Estimates for ideal, clean interfaces

{"compound": "orthorhombic ScSi(001)/tetragonal ZnCN₂(110)", "method": "ML-predicted r2SCAN+rVV10", "remark": "this method failed a lab check: work of separation", "interfacial work of separation [J/m^2]": 1.11}
{"compound": "I4/mmm Y2BiO2(101) on R-3m PtTe(0001)", "method": "ML-predicted r2SCAN+rVV10", "interfacial work of separation [J/m^2]": 0.86}
{"compound": "tetragonal BaAu₂O₄(112)/cubic InSb(110)", "method": "ML-predicted r2SCAN+rVV10", "interfacial work of separation [J/m^2]": 2.16}
{"compound": "tetragonal WSi₂(001)/tetragonal CuAlS₂(101)", "method": "ML-predicted r2SCAN+rVV10", "remark": "this method failed a lab check: work of separation", "interfacial work of separation [J/m^2]": 1.55}
{"compound": "cubic TmMg(100)/orthorhombic YCrO₃(001)", "method": "ML-predicted r2SCAN+rVV10", "remark": "this method failed a lab check: work of separation", "interfacial work of separation [J/m^2]": 3.2}
{"compound": "3R-CuCrO₂(11̄02)/orthorhombic KO(010)", "method": "ML-predicted r2SCAN+rVV10", "interfacial work of separation [J/m^2]": 0.52}
{"compound": "tetragonal NbP(001)/rhombohedral YOF(0001)", "method": "ML-predicted r2SCAN+rVV10", "remark": "this method failed a lab check: work of separation", "interfacial work of separation [J/m^2]": 1.11}
{"compound": "hexagonal Mo₂GaC(0001)/orthorhombic CoGe₂(201)", "method": "ML-predicted r2SCAN+rVV10", "interfacial work of separation [J/m^2]": 4.24}